Approximate values from a learned model for real and hypothetical materials (not calculations).

We ran ML-r²SCAN on La6ScGe2S14(01-11) surface (P3) and found that its surface energy γ is 0.61 J/m2.
We ran ML-r²SCAN on the (116) surface of MgSiP2 (magnesium silicon phosphide) (I-42d) and found that its surface energy γ is 1.00 J/m2.
When the (11-21) surface of CaLa3GaS7 (P63) is calculated with ML-r²SCAN, the surface energy γ is 0.74 J/m2.
When CsRbBi2(010) surface (P2_1/c) is calculated with ML-r2SCAN+rVV10, the surface energy γ is 0.25 J/m2.
We ran ML-r²SCAN on LaNb4B4(331) surface (F-43m) and found that its surface energy γ is 1.83 J/m2.
When Ge4Bi4Se5S5(10-2) surface (P-1) is calculated with ML-r2SCAN+rVV10, the surface energy γ is 0.36 J/m2.
When the (0001) surface of CdSnBiSe (R3m) is calculated with ML-r2SCAN+rVV10, the surface energy γ is 0.37 J/m2.
When Ti2TaO2F(11-20) surface (P3_121) is calculated with ML-r²SCAN, the surface energy γ is 1.31 J/m2.
When Nb2CoIrSn2(211) surface (I-42d) is calculated with ML-r²SCAN, the surface energy γ is 2.21 J/m2.
When CuInSeS(102) surface (I2_12_12_1) is calculated with ML-r2SCAN+rVV10, the surface energy γ is 0.61 J/m2.
We ran ML-r²SCAN on CrMn2(041) surface (Cmcm) and found that its surface energy γ is 1.91 J/m2.
We ran ML-r2SCAN+rVV10 on Sr3Ca5Ac3Pt(0001) surface (R-3m) and found that its surface energy γ is 0.50 J/m2.
When the (100) surface of Ca2InS4 (P-1) is calculated with ML-r2SCAN+D4, the surface energy γ is 0.49 J/m2.
We ran ML-r2SCAN+rVV10 on the (20-1) surface of MnRh2N6 (C2/m) and found that its surface energy γ is 0.95 J/m2.
We ran ML-r²SCAN on ScFeRhIr(110) surface (F-43m) and found that its surface energy γ is 1.95 J/m2.
We ran ML-r²SCAN on the (011) surface of Ag9BS6 (P1) and found that its surface energy γ is 0.29 J/m2.
When the (20-21) surface of Co2OsN (P-6m2) is calculated with ML-r²SCAN, the surface energy γ is 2.31 J/m2.
When the (101) surface of TiAlFe (Fmmm) is calculated with ML-r²SCAN, the surface energy γ is 2.01 J/m2.
We ran ML-r²SCAN on LiIn2Se4(210) surface (Fd-3m) and found that its surface energy γ is 0.25 J/m2.
We ran ML-r2SCAN+rVV10 on the (110) surface of In5P3S3 (Pmm2) and found that its surface energy γ is 0.72 J/m2.
When PdTi2S4(100) surface (C2/m) is calculated with ML-r²SCAN, the surface energy γ is 0.39 J/m2.
When Ac2V3Co4Si3N3(11-20) surface (P3m1) is calculated with ML-r²SCAN, the surface energy γ is 1.76 J/m2.
We ran ML-r²SCAN on the (110) surface of CaPd5Si2 (I4/mmm) and found that its surface energy γ is 1.12 J/m2.
We ran ML-r²SCAN on V2RuPt8(100) surface (C2/m) and found that its surface energy γ is 2.14 J/m2.